Ba3AgCrN3 in P63/m was studied in ML-r²SCAN, where its intraband plasma energy at the r2SCAN level equals 1.49 eV.
intermetallic ZnPtAl in Imma was studied in ML-r²SCAN, where its plasma frequency equals 5.76 eV.
rhenium cobalt boride (ReCo2B4) in Immm was studied in ML-r²SCAN, where its plasma frequency equals 4.21 eV.
Ba5Pd4Cu4 in Immm was studied in ML-r²SCAN, where its plasma frequency equals 2.72 eV.
Within ML-r²SCAN, intermetallic IrCuSn in I-42d is found to have a plasma frequency of 5.13 eV.
Within ML-r²SCAN, Al3 Ge4 Hf8 Si6 in P-6m2 is found to have a plasma frequency of 3.14 eV.
strontium chromium nitride (SrCrN3) in P2_1/m was studied in ML-r²SCAN, where its plasma frequency equals 1.18 eV.
Within ML-r²SCAN, intermetallic LaPdCuAl in R3m is found to have a plasma frequency of 4.86 eV.